PuRb$_{2}$Cl$_{6}$ (Fm$\bar{3}$m) / ML-r2SCAN+rVV10 / electron effective mass m$_{n}$* (density of states) 10 m₀